Estimated by a model fitted to DFT

Compound; Symmetry; Case; Method; Remark; Result
hafnon, HfSiO4; -; As_Si-C_i complex; ML-estimated HSE06; shallow levels aren't counted; distance of the +1/0 level below the conduction band 3.35 eV
rutile SnO2; -; S_O-H_i complex; ML-estimated HSE06; shallow levels aren't counted; +7/+5 thermodynamic level below the CBM 2.53 eV
wurtzite ZnO; -; interstitial H atom in the first coordination shell of one As atom in place of a host Zn atom; ML-estimated HSE06; shallow levels aren't counted; distance of the +4/+2 level below the conduction band 1.82 eV
α-quartz SiO2; -; S at a site normally held by O and Cd on the Si sublattice side by side; ML-HSE06; shallow levels aren't counted; ε(+3/+2) measured down from the conduction band edge 7.15 eV
theta-Al2O3; -; single Be atom replacing Al with a single Ge atom replacing Al as its nearest neighbour; ML-HSE06; shallow levels aren't counted; charge transition level (0/-2) below the conduction band minimum 0.92 eV
MgO; Fm-3m; Ti atom occupying a Mg site beside As in place of one Mg atom; ML-predicted HSE06; shallow levels aren't counted; +2/+1 level below the conduction band minimum 2.32 eV
bulk 2H-WSe2; -; Sc at a site normally held by W next to an extra Fe atom between lattice sites; surrogate HSE06; shallow levels aren't counted; E_C − ε(0/-1) 0.41 eV
wurtzite GaN; -; extra, interstitial F atom paired with interstitial N; ML-estimated HSE06; shallow levels aren't counted; 0/-1 thermodynamic level below the CBM 0.7 eV